Rough figures, taken from calculations and perturbed at random

crystal; symmetry; system; theory; remark; result
monoclinic HfO2; -; W_Hf-Zr_Hf complex; approximate HSE06; -; distance of the +1/0 level below the conduction band 2.19 eV
corundum (Al2O3); -; Zr_Al substitutional defect as a nearest neighbour of N at a site normally held by O; approximate HSE06; -; location of ε(+2/+1) above the valence band edge 1.36 eV
HfZrO4; Pc; nearest-neighbor pair of magnesium in place of one hafnium atom and magnesium at a hafnium site, an ordered alloy; approximate HSE06; "the host may rearrange around Mg_Hf–Mg_Hf(0); the host may rearrange around Mg_Hf(0)"; association energy for Mg_Hf(0) + Mg_Hf(0) → Mg_Hf–Mg_Hf(0) 1.76 eV
4H-SiC; -; one C atom in an interstitial position with the Ge-on-Si substitution as its nearest neighbour; approximate HSE06; -; location of ε(0/-1) above the valence band edge 2.83 eV